Estimates, from a fitted model

Columns: ML-estimated average atomic volume [Å³]; ML-estimated highest phonon frequency [cm^-1]; ML-estimated Young's modulus [gigapascals]
Na2IS: 28.9 318 23.3
LiSi2FeH2S7: 19.10 1343 40.8
F4FeNa7Rb2S12Si4: 21.7 665 37.7
ClCuO: 17.23 756 39.2
O2RbRh: 14.78 581 125
Ag2K5LiSe4: 30.4 322 26.1
BeCeF12Na6: 13.05 652 55
H6K2N3Rb: 14.06 2921 27.4
TlCu2V1.5P0.5O7: 13.06 1093 82
Ge3Rb2Se9Ti (#176): 28.4 359 30.2
ErH7C4N2Cl6: 16.04 2913 14.8
K0.95Rb0.05N6F5: 14.33 1510 13.0
F5H8N2Rh: 8.32 2576 39.9
Sb2S2F3: 20.4 500 29.3
SiSnAu (F-43m): 20.6 290 85
Ga3Hf3Ti2: 18.32 290 185
H2AuC3SBr3N (C2/c): 19.66 2878 12.1
CdGa4P4Te: 22.6 374 99
BaErF7Sr: 15.08 479 84
Cs2P3S6: 29.5 572 15.5
AlHgMg: 19.89 270 66
K2Ga2Ge3: 26.6 294 48.1
FeH2Tc6O4N2Cl4: 16.03 1568 62
Fe2Ge4MgRe7Y6: 18.68 319 166
H6Li5NdO7: 9.27 2997 59
BaInCuTe3 (Pnma): 31.6 173 45.0
Ba2O2Sb2Zn3: 21.6 361 79
Cu2Nb2Se7: 22.1 288 54
Zr2Tl (I4/mmm): 22.5 198 127
AlNiS7Tb3: 20.2 471 93
TbBiO3 (Pnma): 15.16 604 123
Fe0.95Mn0.05Te2: 21.7 267 149